Task: estimate the ML-r²SCAN+rVV10 result for Cd2 I12 Pt2 Sn3 (C2/m, no. 12).
Answer: modulus of rigidity 8.8 GPa

Task: estimate the ML-r²SCAN+rVV10 result for F6 In1 Lu1 (R3, no. 146).
Answer: modulus of rigidity 23.8 GPa

Task: estimate the ML-DFT (r2SCAN) result for Ca1 Mg1 N2 Zn1 (P-4m2, no. 115).
Answer: modulus of rigidity 72 GPa

Task: estimate the ML-DFT (r2SCAN) result for Al7In3N2 (R-3).
Answer: modulus of rigidity 31.2 GPa